Values estimated by a neural network for known or invented materials:

Formula  Symmetry  Method  Electron effective mass [m0]
RbSmTe2  R-3m, #166  ML-r2SCAN+rVV10  0.48
AlH2Ta3O10·2H2O  P2/c, #13  ML-r2SCAN+rVV10  2.25